At the ML-HSE level, Cs3V6Cr2InO21 (No. 10) shows an ε_inf of 3.49.
At the ML-HSE06, on the structure from r2SCAN+rVV10 level, ZnBeSe2 (No. 8) shows a HSE06 electronic dielectric constant of 5.81.
At the ML-r²SCAN level, LiZn2ScS4 (No. 156) shows an ε∞ (r2SCAN) of 5.77.
According to ML-HSE, Ni9GeO11 (No. 75) has an ε_inf of 4.67.
According to ML-HSE06, on the structure from r2SCANh, SrCa2In4O10 (No. 33) has a HSE06 electronic dielectric constant of 3.85.
According to ML-r²SCAN, Na2In2GeS6 (Cc) has an ε∞ (r2SCAN) of 4.41.
At the ML-r²SCAN level, BaSn2O5 (No. 12) shows an ε∞ (r2SCAN) of 3.89.
At the ML-HSE level, Tl3TaSe2S2 (No. 42) shows an ε_inf of 6.64.